Q: What does ML-r2SCAN meta-GGA give for the Ca–Sn exchange defect in Ca3SnO (Pnma) (charge: 0)?
A: The swap energy ΔE_swap for two nearby atoms is 7.8 eV.

Task: estimate the ML-r2SCAN+rVV10 result for amorphous Al2O3–Ta2O5–ZrO2–TiO2 (73 mol% Al2O3, 7.2 mol% Ta2O5, 10.8 mol% ZrO2, 9 mol% TiO2) (remark: a learned potential made the glass).
Answer: Young's modulus 153 GPa

Task: estimate the ML-r2SCAN meta-GGA result for LaZr4Zn5 (P4/mmm).
Answer: shear modulus μ 41 GPa

Task: estimate the ML-r2SCAN meta-GGA result for the NaAg3O4 (101) surface (P2/m).
Answer: surface formation energy 0.6 J/m^2

Task: estimate the ML-r2SCAN meta-GGA result for SrYScTe4 (Pnma).
Answer: shear modulus μ 23 GPa

Q: What does ML-HSE06+SOC give for an Al0.5625Ga0.4375As/In0.1875Ga0.8125As0.1875Sb0.8125 heterostructure grown on GaAs(001) (remark: this method failed a lab check)?
A: The valence band offset of Al0.5625Ga0.4375As with respect to In0.1875Ga0.8125As0.1875Sb0.8125 is -1.4 eV.

Q: What does ML-r2SCAN meta-GGA give for ordered Pr5Mg1.5Hg0.5Ga (P4/mmm)?
A: The plasma frequency ωp is 2.1 eV.

Q: What does ML-r2SCAN+rVV10 give for the Tl2ThTe3 (010) surface (Fddd)?
A: The E_vac − E_VBM is 4.9 eV.